HgIn₄Se₇ in C2 by ML-HSEsol (remark: without LO-TO splitting) -> highest-frequency Γ mode without LO–TO splitting 234 1/cm
NbIrGe in Pnma by ML-r2SCAN meta-GGA (remark: without LO-TO splitting) -> highest-frequency Γ mode without LO–TO splitting 283 1/cm
SrIn₄Ag₂S₅ in P-3m1 by ML-r²SCAN+rVV10 (remark: without LO-TO splitting) -> highest-frequency Γ mode without LO–TO splitting 299 1/cm
Sr₄BaAu₂O₈ in I4/mmm by ML-r2SCAN meta-GGA (remark: without LO-TO splitting) -> highest-frequency Γ mode without LO–TO splitting 583 1/cm
Be6Fe2Ni5Ir in Fm-3m by ML-r2SCAN meta-GGA (remark: without LO-TO splitting) -> highest-frequency Γ mode without LO–TO splitting 586 1/cm
LaCu₃Sn in Pc by ML-r2SCAN meta-GGA (remark: without LO-TO splitting) -> highest-frequency Γ mode without LO–TO splitting 216 1/cm
Y₃Ru₄Zn₄ in Immm by ML-r2SCAN meta-GGA (remark: without LO-TO splitting) -> highest-frequency Γ mode without LO–TO splitting 241 1/cm
YMgNi₁₀ in Pmmm by ML-r2SCAN meta-GGA (remark: without LO-TO splitting) -> highest-frequency Γ mode without LO–TO splitting 348 1/cm
CsNi₃Se₂ in P-3m1 by ML-r²SCAN+rVV10 (remark: without LO-TO splitting) -> highest-frequency Γ mode without LO–TO splitting 312 1/cm
FeS in R3m by ML-r²SCAN+rVV10 (remark: without LO-TO splitting) -> highest-frequency Γ mode without LO–TO splitting 341 1/cm
MgCr4CoSe6S2 in P-1 by ML-r²SCAN+U (remark: without LO-TO splitting) -> highest-frequency Γ mode without LO–TO splitting 334 1/cm
SrIn₂Te₂Se₂ in Cccm by ML-r²SCAN+rVV10 (remark: without LO-TO splitting) -> highest-frequency Γ mode without LO–TO splitting 226 1/cm